Surrogate-model predictions for known or invented materials (not first-principles results)

ML-r2SCAN+rVV10 with HSE06 band edges run on barium bismuth oxide BaBi2O4 (#12), point defect Cl_O, Δμ at the growth limit of lowest defect ΔHf (remark: further charges may be stable) finished: defect formation enthalpy with the Fermi energy at midgap = 1.0 eV